Estimates, from a fitted model

compound | ML-estimated static relative permittivity
Ti0.25Zr0.25Hf0.2425V0.0075Sn0.25O2 is 28
Hf2Fe2O7 is 26
Ba4Nb2O9 is 16
InBa3Ti2O9 (P-3m1) is 51
SrLi2Sb2O7 is 14
CdHF is 12
PbSc2Cs4Br12 is 10
Ba2In0.6Sc0.4NbLa0.036O6.054 is 37
Ti4ZnCu3O12 is 110
Fe2EuO4 is 20
ScFe3(LaO3)4 is 31
SnNbEuO6 is 21
Na2CrO9P2 is 6.7
Ba2YNb0.81Ta0.19Ce0.016O6.032 is 42
LiTa0.75Sb0.25O3 is 31
Ta4YbO8 is 25